Estimated by a model fitted to DFT

NiB(010) with an Y₂C₃(100) overlayer by ML-predicted r2SCAN+rVV10 => work of separation 1.98 J/m²
W(110) on top of MoC(101̄0) by ML-predicted r2SCAN+rVV10 (remark: this method has passed no lab check, and failed one on pairs that react) => work of separation 6.11 J/m²
VFeSb(110) with a ZrRu(111) overlayer by ML-predicted r2SCAN+rVV10 (remark: this method failed a lab check: work of separation) => work of separation 3.67 J/m²
NdRhO₃(100) with a Rh₂P(110) overlayer by ML-predicted r2SCAN+rVV10 (remark: this method failed a lab check: work of separation) => work of separation 2.24 J/m²
Pt₅Se₄(001) with a PtGe₂(110) overlayer by ML-predicted r2SCAN+rVV10 => work of separation 1.39 J/m²
MgTe₂(100) with an YAlO₃(001) overlayer by ML-predicted r2SCAN+rVV10 => work of separation 0.48 J/m²
Li(110) with a LaMg₃(111) overlayer by ML-predicted r2SCAN+rVV10 => work of separation 1.21 J/m²
BiTaO₄(010) with a Na₂Se(111) overlayer by ML-predicted r2SCAN+rVV10 => work of separation 0.88 J/m²
P63/mmc Nd(0001) on I41/amd NbBO4(100) by ML-predicted r2SCAN+rVV10 (remark: this method failed a lab check: work of separation) => work of separation 2.55 J/m²
Pnma Ni2Ge(001) on I-4 Cu2ZnSnS4(001) by ML-predicted r2SCAN+rVV10 (remark: this method failed a lab check: work of separation) => work of separation 2.09 J/m²
Ta₃AlC₂(0001) with a Pt(111) overlayer by ML-predicted r2SCAN+rVV10 => work of separation 5.78 J/m²
Fm-3m LaMg3(111) on C2/m Sc2Si2O7(110) by ML-predicted r2SCAN+rVV10 (remark: this method failed a lab check: work of separation) => work of separation 1.07 J/m²
SmSI(0001) with a La₂TiO₅(100) overlayer by ML-predicted r2SCAN+rVV10 => work of separation 0.45 J/m²
YbIn(111) with a SrPd₂(111) overlayer by ML-predicted r2SCAN+rVV10 => work of separation 2.28 J/m²
Sc(0001) on top of Mo₂N(100) by ML-predicted r2SCAN+rVV10 (remark: this method has passed no lab check, and failed one on pairs that react) => work of separation 3.89 J/m²
NiSb₂(010) with a TmMg(110) overlayer by ML-predicted r2SCAN+rVV10 => work of separation 2.63 J/m²
KBrO₃(112̄0) with a BeO(112̄0) overlayer by ML-predicted r2SCAN+rVV10 => work of separation 0.65 J/m²
SrO(100) with a Nb₅Te₄(100) overlayer by ML-predicted r2SCAN+rVV10 (remark: this method failed a lab check: work of separation) => work of separation 0.25 J/m²
BAs(111)A with a RhSi(111) overlayer by ML-predicted r2SCAN+rVV10 (remark: this method failed a lab check: work of separation) => work of separation 3.43 J/m²
TaIr₃(100) with a SrMg(100) overlayer by ML-predicted r2SCAN+rVV10 => work of separation 3.56 J/m²
CuSe₂(101) with a FeB(110) overlayer by ML-predicted r2SCAN+rVV10 => work of separation 1.94 J/m²
Pb(001) on top of tetragonal zirconia-structured HfO₂(101) by ML-predicted r2SCAN+rVV10 (remark: this method failed a lab check: a work of adhesion's change between two substrates) => work of separation 0.44 J/m²
HfB₂(0001) with a ZrMo₂(110) overlayer by ML-predicted r2SCAN+rVV10 => work of separation 5.89 J/m²
P6/mmm VB2(10-11) on Pmmn RuB2(110) by ML-predicted r2SCAN+rVV10 => work of separation 3.93 J/m²
RbAu(110) with a CuAl(001) overlayer by ML-predicted r2SCAN+rVV10 (remark: this method failed a lab check: work of separation) => work of separation 1.39 J/m²
P-3m1 SrMg2Sb2(10-11) on R-3c TeO3(0001) by ML-predicted r2SCAN+rVV10 => work of separation 3.43 J/m²
YSi(010) with a Mo₃B₂(201) overlayer by ML-predicted r2SCAN+rVV10 => work of separation 2.56 J/m²
Fe₂O₃(101̄1) with a Ca₃SnO(100) overlayer by ML-predicted r2SCAN+rVV10 => work of separation 2.43 J/m²
ThRh₃(100) with a CuAl(112̄) overlayer by ML-predicted r2SCAN+rVV10 => work of separation 5.23 J/m²
TaP(001) with a SrTl(110) overlayer by ML-predicted r2SCAN+rVV10 => work of separation 2.64 J/m²
Pt(100) with a TaN(101̄1) (P6̄m2) overlayer by ML-predicted r2SCAN+rVV10 => work of separation 5.66 J/m²
LuS(100) with a Nb₃Pt(111) overlayer by ML-predicted r2SCAN+rVV10 => work of separation 2.58 J/m²